Estimates, from a fitted model

Columns: ML-estimated static permittivity; ML-estimated energy gap [eV]
Ge2Cl2O, 11.4, 3.35
TaDyTe4, 20.0, 0.30
BaCu(GeO3)3, 8.1, 3.05
BaBrCl [Pnma], 8.3, 6.86
Sr5Ag9Bi3Au2O17, 14.4, 1.88
Tb2MnCoHg2O8, 15.7, 1.65
YPtTaO6, 16.7, 2.42
ZrTe2MoO9, 30.8, 3.24